Crystal  Space group  Case  Functional  Result
Co2Zn13  P-1, triclinic  (1-10)-oriented surface  an ML model of the study of adsorption in HSE06 (starting from r2SCAN's structures)  adsorption energy of C by HSE06 3.07 eV
Fe2STe7Ti3  P1, triclinic  (01-1)-oriented surface  an ML model of the study of adsorption in HSE06+D4 (starting from r2SCAN's structures)  adsorption energy of CO by HSE06+D4 -0.77 eV